Learned estimates of DFT results for known or invented materials (not first-principles results).

We ran ML-r2SCAN+rVV10 on amorphous Ta28Zr29Ti24Si19 oxide (remark: a learned potential made the glass) and found that its E is 100 GPa.
When amorphous Sr–Ta–Si–O (14.4 at.% Sr, 12.6 at.% Ta, 9 at.% Si and 64 at.% O) is calculated with ML-r2SCAN+rVV10 (remark: a learned potential made the glass), the E is 67 GPa.
When amorphous Nb–Si–Ba–O (22.9 at.% Nb, 4.6 at.% Si, 3.1 at.% Ba and 69.5 at.% O) is calculated with ML-r2SCAN+rVV10 (remark: a learned potential made the glass), the E is 61 GPa.
When amorphous W–In–O (23 at.% W, 3.1 at.% In and 73.8 at.% O) is calculated with ML-r2SCAN+rVV10 (remark: a learned potential made the glass), the E is 39.4 GPa.